Surrogate-model predictions

crystal  symmetry  case  functional  remark  result
Si-I  -  silicon–platinum complex (Si_i–Pt_Si)  ML-predicted HSE06  -  association energy ((Pt_Si-Si_i)^{0} formed from Pt_Si^{0} + Si_i^{0}, isolated defects minus complex) 2.51 eV
3C-SiC  -  vacancy-assisted diffusion of substitutional yttrium on silicon sites, singly positive  ML-predicted r2SCAN  -  migration barrier 6.35 eV
rutile SnO2  P42/mnm  C on O's site next to a vacancy of O  ML-HSE06  -  association energy ((C_O-V_O)^{+2} formed from C_O^{+2} + V_O^{0}, isolated defects minus complex) 1.21 eV
fluorite CaF2  -  titanium–chlorine complex (Ti_Ca–Cl_F)  ML-HSE06  shallow levels aren't counted  (+3/+2) charge transition level below the CBM 8.86 eV
monoclinic ZrO2  P21/c  La on Zr's site next to Na on Zr's site  ML-predicted HSE06  -  association energy ((La_Zr-Na_Zr)^{-1} formed from La_Zr^{0} + Na_Zr^{-1}, isolated defects minus complex) 0.93 eV
o-HfO2  #29  chromium–zirconium complex (Cr_i–Zr_Hf)  ML-predicted HSE06  -  association energy ((Zr_Hf-Cr_i)^{+4} formed from Zr_Hf^{0} + Cr_i^{+4}, isolated defects minus complex) 0.1 eV
ZrHfO4  #7  hydrogen–strontium complex (H_i–Sr_Zr), ordered arrangement of the alloy atoms  ML-HSE06  shallow levels aren't counted  (+2/+1) charge transition level below the CBM 5.04 eV
zinc-blende GaAs  -  Ta_i migration, net charge +5  estimated r2SCAN  -  migration barrier 2.43 eV
corundum (Al2O3)  -  tin–bromine complex (Sn_Al–Br_O)  ML-HSE06  shallow levels aren't counted  (+2/0) charge transition level above the VBM 5.1 eV
rutile GeO2  #136  zirconium–magnesium complex (Zr_Ge–Mg_Ge)  ML-predicted HSE06  shallow levels aren't counted  (−1/−2) charge transition level below the CBM 2.51 eV
diamond-cubic Ge  #227  indium–aluminum complex (In_Ge–Al_Ge)  surrogate HSE06  -  association energy (neutral defects, isolated defects minus complex) -0.12 eV
alpha-quartz SiO2  #154  chromium–hafnium complex (Cr_i–Hf_Si)  surrogate HSE06  -  association energy ((Hf_Si-Cr_i)^{+1} formed from Hf_Si^{0} + Cr_i^{+1}, isolated defects minus complex) 0.3 eV
c-BN  -  fluorine–aluminum complex (F_N–Al_B)  ML-HSE06  shallow levels aren't counted  (0/−2) charge transition level above the VBM 5.25 eV
β-Ga2O3  -  molybdenum–beryllium complex (Mo_Ga–Be_Ga)  ML-estimated HSE06  -  association energy ((Be_Ga-Mo_Ga)^{-1} formed from Be_Ga^{-1} + Mo_Ga^{0}, isolated defects minus complex) 0.09 eV
wurtzite GaN  #186  carbon–barium complex (C_N–Ba_Ga)  ML-HSE06  -  association energy ((Ba_Ga-C_N)^{-1} formed from Ba_Ga^{0} + C_N^{-1}, isolated defects minus complex) 0.47 eV
zinc-blende CdTe  F-43m  C on Te's site next to Ca on Cd's site  ML-predicted HSE06  shallow levels aren't counted  (0/−2) charge transition level above the VBM 0.56 eV
cubic diamond (C)  -  beryllium–bismuth complex (Be_i–Bi_C)  ML-predicted HSE06  -  association energy ((Bi_C-Be_i)^{+2} formed from Bi_C^{+1} + Be_i^{+1}, isolated defects minus complex) -0.86 eV
bixbyite In2O3  -  hydrogen–calcium complex (H_i–Ca_In)  ML-HSE06  -  association energy ((Ca_In-H_i)^{0} formed from Ca_In^{-1} + H_i^{+1}, isolated defects minus complex) 0.74 eV